# Surrogate-model predictions for materials that may not exist

Formula  Space group  Case  Functional  Remark  Result
Ba1 Ca1 O6 Zr2  Cmmm, No. 65  La substituting for Ca (La(Ca))  an ML model of the study of a defect (r²SCAN, against HSE06's band edges)  further charges may be stable  defect formation energy E_f (EF at midgap, most favorable chemical potentials) -1.66 eV
Fd-3m LaRh2(111) on F-43m HfPdSn(110)  -  -  ML-r²SCAN+rVV10 with HSE06 band edges  this method failed a lab check  n-type Schottky barrier height 0.37 eV